Fe7SnTe8 in Fm-3m, Fe and Sn on each other's sites, charge: 0 by ML-r²SCAN+rVV10 => ΔE for site exchange of a nearby atom pair 0.79 eV
Mg9YbCa2 in Cmm2, (010) surface plane by an ML model of the study of adsorption in HSE06 (starting from r²SCAN's structures) => ΔE_ads(CH3) at the HSE06 level 0.30 eV
Mn2Na4Si3O10 in C2/c by ML-r²SCAN+U (remark: without LO-TO splitting) => top zone-centre optical mode 1041 cm⁻¹
CuCo4Cr9Sr10O44 in Fmm2 by ML-r²SCAN+U => formation enthalpy -2.20 eV per atom